Estimated by a model fitted to DFT

## wurtzite gallium mononitride (P6_3mc), pair made of a beryllium interstitial defect and a hydrogen interstitial defect (Be_i–H_i)
estimated HSE results
E_bind (energy released on pairing) for (Be_i–H_i)^{1+} formed from Be_i^{2+} + H_i^{1-}: 2.06 eV

## beta-carborundum, pair made of germanium replacing silicon and iodine replacing silicon (GeSi–ISi)
ML-predicted HSE results
E_bind (energy released on pairing) for (Ge_Si–I_Si)^{3+} formed from Ge_Si^{0} + I_Si^{3+}: -0.09 eV